All results below come from a machine-learned surrogate that estimates what the named method would give; none is a calculation or measurement. Some random noise has been added.

Method: estimated HSE06; property: pair stabilization energy (energy saved by combining two neutral defects into a neutral complex); structure: TiO2 (P42/mnm) with an extra Ni atom between lattice sites sitting right next to one Na atom in an interstitial position; value: 0.7 eV.
We report the estimated HSE06 defect-defect binding energy for zinc-blende GaAs containing Sr substituting for Ga and an extra Ta atom between lattice sites as nearest neighbours (remark: all defects neutral) as about 2.35 eV.
According to estimated HSE06, the binding energy (separated minus paired, all defects neutral) for a pair of adjacent defects in bixbyite Sc2O3 comprising the Al_i defect and a single Pt interstitial equals 2.1 eV.
Estimated HSE06 predicts the neutral binding energy (referenced to the two isolated neutral defects, positive if pairing is favoured) for a defect pair in polar orthorhombic HfO2 with an interstitial C atom next to the Mn_i defect to be 4.36 eV.
Checked the estimated HSE06 pair stabilization energy (energy saved by combining two neutral defects into a neutral complex) for the nearest-neighbour pair of interstitial O and one Zr atom in place of a host Cd atom in CdTe and got about 3.8 eV.
The value we adopt for the estimated HSE06 neutral binding energy (referenced to the two isolated neutral defects, positive if pairing is favoured) of one vanadium atom in place of a host Hf atom and S occupying one O site on neighbouring sites in monoclinic HfO2 is 1.1 eV.
For a complex of Li occupying one Sn site and interstitial vanadium at nearest-neighbour separation in rutile SnO2, the neutral-pair binding energy (positive when the pair is more stable than its separate neutral parts) expected from estimated HSE06 is 9.3 eV.
Our estimated HSE06 estimate of the binding energy for Pd occupying one Sn site and Te occupying one O site side by side in SnO (remark: all defects neutral) is 1.5 eV.
For the pairwise binding energy of the Fe-on-Zn substitution paired with the Sb-on-Te substitution at nearest-neighbour distance in ZnTe (remark: all defects neutral), estimated HSE06 yields about 2.1 eV.
Question: For the O-on-Te substitution paired with an interstitial Ag atom at nearest-neighbour distance in zinc-blende ZnTe (remark: all defects neutral), what is the defect-pair binding energy in estimated HSE06? Answer: about 0.55 eV.
The estimated HSE06 functional places the defect-pair binding energy (all species neutral, positive for attraction) for a pair of adjacent defects in hexagonal La2O3 comprising P at a site normally held by O and Ag at a site normally held by La at 0.9 eV.
For α-Al2O3 with an extra F atom between lattice sites sitting right next to substitutional Se on the O site, the estimated HSE06 binding energy (separated minus paired, all defects neutral) is 0.41 eV.
For N at a site normally held by O paired with an extra F atom between lattice sites at nearest-neighbour distance in wurtzite ZnO (remark: all defects neutral), the defect-pair binding energy expected from estimated HSE06 is 0.1 eV.
With exchange and correlation described by estimated HSE06, the neutral-pair binding energy for the 1NN complex of the Au-on-La substitution with Au substituting for Al in rhombohedral LaAlO3 is 1.29 eV.
Estimated HSE06 | an extra Au atom between lattice sites next to substitutional Sb on the Sc site in Sc2O3 (Ia-3) (remark: all defects neutral) | pair binding energy | 3.82 eV
Estimated HSE06 | one Se atom in place of a host O atom directly beside the Cu-on-Zr substitution in zircon, ZrSiO4 | pair binding energy (neutral charge states, negative if unbound) | 2.51 eV
Result for the first-neighbour pair formed by interstitial Mo and interstitial vanadium in ZrSiO4, estimated HSE06 level, binding energy (separated minus paired, all defects neutral): 1.33 eV.
